Calculated results with some random noise added

baddeleyite-type hafnia, Mg-for-Hf substitution next to a Sr-for-Hf substitution by approximate hybrid DFT (HSE06) (remark: the host may rearrange around Mg_Hf–Sr_Hf(+1); a lower state of Mg_Hf–Sr_Hf(+1) may be missing; the host may rearrange around Mg_Hf(+1); the host may rearrange around Sr_Hf(0)) -> binding energy (positive if they attract) (Mg_Hf(+1) + Sr_Hf(0) → Mg_Hf–Sr_Hf(+1)) 1.7 eV